ML-r2SCAN+rVV10 predicts that amorphous Nb56In20Ba16Li8 oxide (remark: a learned potential made the glass) has a Young modulus of 68 GPa. ML-r2SCAN+rVV10 predicts that a-Hf₀.₇₁Zr₀.₂Y₀.₀₉O₀.₈₃₉N₀.₇₄₄ (remark: a learned potential made the glass) has a Young modulus of 155 GPa. ML-r2SCAN+rVV10 predicts that a-(SiO₂)₀.₅₅(SnO₂)₀.₄₅ (remark: a learned potential made the glass) has a Young modulus of 75 GPa. ML-r2SCAN+rVV10 gives a-Si₈₉B₅N₆ (at.%, 2.483 g/cm3) (remark: a learned potential made the glass) a Young modulus of 128 GPa. ML-r2SCAN+rVV10 gives a-As₁₂P₁₅Se₇₃ (remark: a learned potential made the glass) a Young modulus of 14.0 GPa. ML-r2SCAN meta-GGA gives Cu₅₇Al₂₄B₁₉ amorphous alloy (remark: a learned potential made the glass; the modulus is about 15% above a fully relaxed glass's) a Young modulus of 120 GPa. ML-r2SCAN+rVV10 predicts that a-Si₀.₅₉Zr₀.₂Ca₀.₁₆B₀.₀₅O₀.₈₁₅N₀.₆₆₇ (remark: a learned potential made the glass) has a Young modulus of 119 GPa. ML-r2SCAN+rVV10 predicts that a-Sb₄₁Se₄₄S₁₅ (remark: a learned potential made the glass) has a Young modulus of 19.4 GPa. ML-r2SCAN+rVV10 predicts that a-(ZnO)₀.₆₁(SiO₂)₀.₂₆(CaO)₀.₁₃ (remark: a learned potential made the glass) has a Young modulus of 81 GPa. ML-r2SCAN+rVV10 predicts that amorphous Zn65Ga15In15Zr5 oxide (remark: a learned potential made the glass) has a Young modulus of 98 GPa. ML-r2SCAN+rVV10 gives amorphous As54Ca38Mg8 oxide (remark: a learned potential made the glass) a Young modulus of 62 GPa. ML-r2SCAN+rVV10 gives a-As₃₇Te₄₁Se₂₂ (remark: a learned potential made the glass) a Young modulus of 17.7 GPa. ML-r2SCAN+rVV10 predicts that a-Ag₉Si₃₇Te₅₄ (remark: a learned potential made the glass) has a Young modulus of 29.2 GPa. ML-r2SCAN meta-GGA gives amorphous Co75B21Hf4 (remark: a learned potential made the glass; the modulus is about 15% above a fully relaxed glass's) a Young modulus of 180 GPa. ML-r2SCAN+rVV10 predicts that amorphous Se71Pb16Al13 oxide (remark: a learned potential made the glass) has a Young modulus of 37.4 GPa. ML-r2SCAN+rVV10 predicts that a-Hf₀.₆₇Zr₀.₃In₀.₀₃O₀.₇₉₄N₀.₇₉₄ (remark: a learned potential made the glass) has a Young modulus of 158 GPa.